Machine-learning estimates for possibly hypothetical materials (not simulated directly)

tetragonal Ga₃Si (P4̄m2, tetragonal), neutral vacancy on the Ga sublattice, Ga-rich
functional: ML-r2SCAN meta-GGA
defect formation energy: 1.0 eV

hexagonal InN (P6₃mc, hexagonal), neutral vacancy on the N sublattice, N-rich
functional: ML-r2SCAN+rVV10
defect formation energy: 0.9 eV

LaNiCu2 (Cmcm), neutral Ni vacancy, Ni-rich
functional: ML-r2SCAN meta-GGA
defect formation energy: 0.7 eV

cubic LiPdIn₂ (Fm3̄m, cubic), neutral vacancy on the Li sublattice, Li-rich
functional: ML-r2SCAN+rVV10
defect formation energy: 0.7 eV

orthorhombic Mn₃Nb₁₃Sn₂B₁₆ (P2₁2₁2, orthorhombic), neutral vacancy on the Nb sublattice, Nb-rich
functional: ML-r2SCAN meta-GGA
defect formation energy: 2.7 eV

BaAgTe2O7 (Ama2), neutral O vacancy, O-rich
functional: ML-r2SCAN meta-GGA
defect formation energy: 1.6 eV

rhombohedral Na₂ZrTeO₆ (R3, rhombohedral), neutral vacancy on the Na sublattice, Na-rich
functional: ML-r2SCAN meta-GGA
defect formation energy: 5.2 eV

rhombohedral SmLi₃S₃ (R3̄, rhombohedral), neutral vacancy on the Li sublattice, Li-rich
functional: ML-r2SCAN+rVV10
defect formation energy: 3.7 eV

MgNi2Ga5 (Immm), neutral Ni vacancy, Ni-rich
functional: ML-r2SCAN meta-GGA
defect formation energy: 1.0 eV

orthorhombic CdMnSe₂ (Pnma, orthorhombic), neutral vacancy on the Cd sublattice, Cd-rich
functional: ML-r2SCAN+rVV10
defect formation energy: 2.6 eV

orthorhombic La₆Sc₆TiZn₁₀Pd (Pmmm, orthorhombic), neutral vacancy on the Pd sublattice, Pd-rich
functional: ML-r2SCAN meta-GGA
defect formation energy: 2.4 eV

VNiSi (Pnma), neutral Si vacancy, Si-rich
functional: ML-r2SCAN meta-GGA
defect formation energy: 3.8 eV

rhombohedral BaMnO₂ (R3̄m, rhombohedral), neutral vacancy on the O sublattice, O-rich
functional: ML-r2SCAN+U
defect formation energy: 5.3 eV

orthorhombic VAuGe (Pnma, orthorhombic), neutral vacancy on the vanadium sublattice, V-rich
functional: ML-DFT (PBEsol)
defect formation energy: 1.0 eV

rhombohedral RhCu₇In₆ (R3̄m, rhombohedral), neutral vacancy on the Cu sublattice, Cu-rich
functional: ML-r2SCAN meta-GGA
defect formation energy: 0.0 eV

tetragonal Sr₂S₃ (I4₁md, tetragonal), neutral vacancy on the S sublattice, S-rich
functional: ML-r2SCAN+rVV10
defect formation energy: 0.7 eV

orthorhombic Fe₄P₃ (Cmcm, orthorhombic), neutral vacancy on the Fe sublattice, Fe-rich
functional: ML-r2SCAN meta-GGA
defect formation energy: 0.6 eV

Fe(NO3)3 (Ima2), neutral N vacancy, N-rich
functional: ML-r2SCAN+U
defect formation energy: 2.5 eV

monoclinic CuPS₄ (C2/c, monoclinic), neutral vacancy on the S sublattice, S-rich
functional: ML-r2SCAN meta-GGA
defect formation energy: 0.9 eV

Ta4BCo7 (P-1), neutral Ta vacancy, Ta-rich
functional: ML-r2SCAN meta-GGA
defect formation energy: 3.0 eV

Li2SnTe3 (Cc), neutral Li vacancy, Li-rich
functional: ML-r2SCAN meta-GGA
defect formation energy: 2.4 eV

trigonal Mg₂Sb₂Te₅ (P3̄m1, trigonal), neutral vacancy on the Te sublattice, Te-rich
functional: ML-r2SCAN meta-GGA
defect formation energy: 1.6 eV

orthorhombic Na₄NbO₄ (Imma, orthorhombic), neutral vacancy on the O sublattice, O-rich
functional: ML-r2SCAN meta-GGA
defect formation energy: 5.9 eV

stannite Ag₂CdSnS₄, neutral vacancy on the Cd sublattice, Cd-rich
functional: ML-r2SCAN meta-GGA
defect formation energy: 3.0 eV

trigonal SrHf₂O₆ (P3̄1m, trigonal), neutral vacancy on the O sublattice, O-rich
functional: ML-r2SCAN meta-GGA
defect formation energy: 0.5 eV

monoclinic Ca₂P₂Se₆ (P2₁/c, monoclinic), neutral vacancy on the Ca sublattice, Ca-rich
functional: ML-r2SCAN+rVV10
defect formation energy: 7.1 eV

tetragonal ZrRu₂IrB (P4/mmm, tetragonal), neutral vacancy on the Ru sublattice, Ru-rich
functional: ML-r2SCAN meta-GGA
defect formation energy: 2.2 eV

rhombohedral CaMnGe₂Se₆ (R3, rhombohedral), neutral vacancy on the Se sublattice, Se-rich
functional: ML-HSE06+D3
defect formation energy: 1.5 eV

tetragonal CaTh(AsO₄)₂ (I4̄m2, tetragonal), neutral vacancy on the Ca sublattice, Ca-rich
functional: ML-r2SCAN meta-GGA
defect formation energy: 12.6 eV

rhombohedral BaZn₂(PO₄)₂ (R3̄, rhombohedral), neutral vacancy on the O sublattice, O-rich
functional: ML-DFT (PBEsol)
defect formation energy: 4.3 eV

orthorhombic Mg₂TiNi₃O₉ (Pca2₁, orthorhombic), neutral vacancy on the O sublattice, O-rich
functional: ML-r2SCAN meta-GGA
defect formation energy: 1.2 eV

hexagonal GdAlO₃ (P6₃cm, hexagonal), neutral vacancy on the O sublattice, O-rich
functional: ML-r2SCAN meta-GGA
defect formation energy: 6.5 eV